Formula	Space group	Case	Method	Remark	Result
a-Sb-Te-Se-Ge (22 at.% Te, 22 at.% Se and 15 at.% Ge, balance Sb)	-	-	ML-HSE06	a learned potential made the glass	predicted gap without tail states 1.32 eV
Gd(SeO$_{3}$)F	#11	F/O site exchange, charge: 0	ML-r2SCAN	-	energy to exchange two nearby atoms 2.37 eV